Surrogate-model predictions

{"formula": "Pnma Ir2Si(010) on I4/mmm Y2BiO2(001)", "xc": "ML-estimated r²SCAN+rVV10", "work of interfacial separation [J/m²]": 3.33}
{"formula": "Pnma NaMgF3(101) on Pm-3m TlCl(100)", "xc": "ML-estimated r²SCAN+rVV10", "work of interfacial separation [J/m²]": 0.32}
{"formula": "Xe (110)/As₂Se₃ (010)", "xc": "ML-estimated r²SCAN+rVV10", "work of interfacial separation [J/m²]": 0.17}
{"formula": "Cr₂AlC (0001)/Al (110)", "xc": "ML-estimated r²SCAN+rVV10", "work of interfacial separation [J/m²]": 4.37}
{"formula": "W₂C (010)/ScNi₂ (110)", "xc": "ML-estimated r²SCAN+rVV10", "work of interfacial separation [J/m²]": 4.77}
{"formula": "CoB (110)/NaCl (100)", "xc": "ML-estimated r²SCAN+rVV10", "remark": "this method failed a lab check: work of separation", "work of interfacial separation [J/m²]": 0.76}
{"formula": "Ir (110)/TmTl (110)", "xc": "ML-estimated r²SCAN+rVV10", "work of interfacial separation [J/m²]": 4.55}
{"formula": "Sc (0001)/rock salt-structured BaO (001) interface", "xc": "ML-estimated r²SCAN+rVV10", "remark": "this method failed a lab check: a work of adhesion's change between two substrates", "work of separation (WoS) [J/m²]": 1.33}
{"formula": "Pm-3m ZrRh3(110) on Cmm2 V2MoO8(010)", "xc": "ML-estimated r²SCAN+rVV10", "remark": "this method failed a lab check: work of separation", "work of interfacial separation [J/m²]": 3.06}
{"formula": "NiAl (110)/RbLaO₂ (101̄4)", "xc": "ML-estimated r²SCAN+rVV10", "remark": "this method failed a lab check: work of separation", "work of interfacial separation [J/m²]": 1.03}
{"formula": "Th (100)/KErS₂ (101̄4)", "xc": "ML-estimated r²SCAN+rVV10", "remark": "this method failed a lab check: work of separation", "work of interfacial separation [J/m²]": 1.16}
{"formula": "Fm-3m Al(111) on Aem2 Ta3S2(010)", "xc": "ML-estimated r²SCAN+rVV10", "work of interfacial separation [J/m²]": 0.5}
{"formula": "MgB₂ (101̄1)/CrSBr (001)", "xc": "ML-estimated r²SCAN+rVV10", "remark": "this method failed a lab check: work of separation", "work of interfacial separation [J/m²]": 0.36}
{"formula": "CoSi (111)/MgPSe₃ (0001)", "xc": "ML-estimated r²SCAN+rVV10", "remark": "this method failed a lab check: work of separation", "work of interfacial separation [J/m²]": 1.66}
{"formula": "Mo₃Te₄ (101̄1)/HfSi₂ (010)", "xc": "ML-estimated r²SCAN+rVV10", "work of interfacial separation [J/m²]": 1.75}
{"formula": "Cr₂AlC (0001)/MnPt (001)", "xc": "ML-estimated r²SCAN+rVV10", "work of interfacial separation [J/m²]": 5.1}